Rough figures, taken from calculations and perturbed at random.

In the case of GaSb/AlxGa1−xSb (x = 0.625) grown on Al0.875Ga0.125Sb(110), the valence band offset (first layer relative to the second layer) from approximate HSE06 + SOC is 0.0 eV.
Next is AgTaxNb1−xO3 (x = 0.5)/LaAlxSc1−xO3 (x = 0.75) grown on LaGaO3(001), where approximate dielectric-dependent hybrid + SOC puts the valence band offset (first layer relative to the second layer) at about 0.4 eV.
In this work, the valence band offset (first layer relative to the second layer) for CdTe/CdS1−xTex (x = 0.75) grown on CdTe(001) at the approximate HSE06 + SOC level is 0.16 eV.
Note on GaP0.9375Sb0.0625/AlAs0.0625P0.9375 on GaP(001): valence band offset (first layer relative to the second layer) with approximate HSE06 + SOC is 0.74 eV.
Entry for KTaxNb1−xO3 (x = 0.75)/PbTiO3 grown on KTa0.75Nb0.25O3(001): approximate dielectric-dependent hybrid + SOC valence band offset (first layer relative to the second layer) = -1.1 eV.
The short answer is that the approximate HSE06 + SOC valence band offset (first layer relative to the second layer) for Al0.0625Ga0.9375As0.9375Sb0.0625/AlAs1−xSbx (x = 0.125) grown on GaAs(001) is about 0.3 eV.
When CaZrO3/KTaO3 on NdScO3(001) is treated with approximate dielectric-dependent hybrid + SOC, the valence band offset (first layer relative to the second layer) is about -0.23 eV.
With exchange and correlation described by approximate HSE06 + SOC, the valence band offset (first layer relative to the second layer) for ZnxCd1−xTe (x = 0.3125)/CdSe1−xTex (x = 0.625) grown on CdTe(001) is 0.18 eV.
